Estimates, from a fitted model

For each compound: ML-estimated thermal conductivity [W/(cm K)]; ML-estimated volume per atom [Å³]
Ge0.24Sn0.76S, 0.009 23.7
YbCd2P2, 0.033 22.1
Ti0.3Co0.7C0.91, 0.20 9.06
Ga0.59Al0.41Pt, 0.17 14.71
CuCr0.93Pb1.07Se4, 0.0070 22.9
As1.9P0.1S3, 0.015 24.0
Sn2Pt5, 0.13 16.49
Re2Ni4C3O17, 0.031 11.39
MgGeAs2, 0.08 24.3
Ca2SbBr, 0.020 31.6
Ca11B14O32, 0.043 11.68
RbAsCl4, 0.0061 30.2
Fe0.05Co0.95Sb3Te0.004, 0.073 23.1
TiS0.5O1.5, 0.040 13.03
LiSc0.2In0.8O2, 0.030 10.66
Zr0.39Ta0.61C (Fm-3m), 0.40 11.58
NiTi2O5, 0.039 10.81
AgBiCl6Rb2, 0.0043 30.5
Gd2Mn2Si6O17, 0.025 12.48
CaBe2Sb2, 0.073 21.7
ZnSb3O6 (P6_322), 0.019 15.55
Ca4ErNd3O10, 0.014 14.83
In2S5, 0.014 23.5
BrCl3, 0.011 28.9